ML-DFT-HSE06 predicts that ordered LiIn₀.₅Al₀.₅S₂ [I4̄] has an estimated band gap of 4.0 eV.
ML-DFT-HSE06 predicts that Pb₂VF₆ [R3̄] has an estimated band gap of 2.5 eV.
ML-DFT-HSE06 gives Pu₂PHI₃ [Aem2] an estimated band gap of 0.4 eV.
ML-DFT-HSE06 gives Li₄MgZn₂S₅ [P4̄m2] an estimated band gap of 3.8 eV.
ML-GW (G0W0 from r²SCAN) predicts that Ca₄HgBr₆F₂₈ [I4̄] has an estimated band gap of 6.5 eV.
ML-DFT-HSE06 predicts that Hg7Cd4PdTe8S4 [P1] has an estimated band gap of 0.4 eV.
ML-DFT-HSE06 gives Sr₅Mg₃CoSi₉O₂₇ [P1̄] an estimated band gap of 5.0 eV.
ML-DFT-HSE06 predicts that Rb3Tl3Ge4B2O14 [I-42m] has an estimated band gap of 4.5 eV.
ML-DFT-HSE06 predicts that FeTa3O9 [P21/m] has an estimated band gap of 3.7 eV.
ML-DFT-HSE06 predicts that Cu2GeO4 [Imma] has an estimated band gap of 3.0 eV.
ML-DFT-HSE06 gives C₁₂H₁₈Cl₃NO₂Si₂Ti [P1̄] an estimated band gap of 3.5 eV.
ML-DFT-HSE06 predicts that BaPbZn₂F₈ [I4̄] has an estimated band gap of 6.4 eV.
ML-DFT-HSE06 gives MgNi₄S₅ [P6₃/mmc] an estimated band gap of 1.9 eV.
ML-DFT-HSE06 gives Zn₄Ge₃Te₁₀ [I4̄2d] an estimated band gap of 1.1 eV.
ML-DFT-HSE06 predicts that K₂Pr₃PdI₃Br₂ [P1̄] (remark: 4f levels left out) has an estimated band gap of 0.2 eV.
ML-DFT-HSE06 gives Na3Li3Sn6C4N12 [Pm] an estimated band gap of 2.1 eV.